According to ML-r2SCAN, YSc2Ti4Fe2Rh5 in No. 44 has a resistivity times mean free path along worst axis of 39.0 ×10⁻¹⁶ Ω m².
At the ML-r²SCAN+rVV10 level, the C15 ScNi2(100)/zircon-type CaCrO4(110) interface shows an interface dipole of -1.92 eV.
According to ML-r2SCAN, the cesium tin fluoride CsSnF5 in No. 44 has a density of 4.04 g/cm³.
At the ML-r2SCAN level, the Ca-Zn-Bi compound Ca3Zn2Bi4 in No. 12 shows a Poisson ratio of 0.290.
According to ML-r2SCAN, Ag2MgSiS4 in No. 121 has a largest clamped film e31f of 0.37 C/m².
At the ML-r²SCAN+U level, Ta2Mn4SbPt2O14 in R3 shows a log moment slope with log volume of 0.14.
According to ML-r²SCAN+rVV10, Cd2BiGeS5 in No. 36 has a mean sound speed of 2.03 km/s.
According to ML-r2SCAN, the magnesium vanadium sulfide MgV4S8 in No. 166 has an elastic constant (C13) of 25 GPa.
At the ML-r2SCAN level, the Y-In-Sn compound Y2InSn2 in No. 127 shows a wavelength (dip in reflectance) of 508 nm.
According to ML-r²SCAN shifted to the HSE06 gap, the francium copper zinc fluoride FrCuZnF6 in No. 149 has a refractive index at 589 nm (across c) of 1.60.
At the ML-r²SCAN+rVV10 level, a neutral V(H) center in P4H4O2B2 in No. 2 (H-rich) shows a change of net moment of 0.97 μB.
According to ML-r2SCAN, Na2Cd2UO2S4 in P-1 has a Debye temperature of 225 K.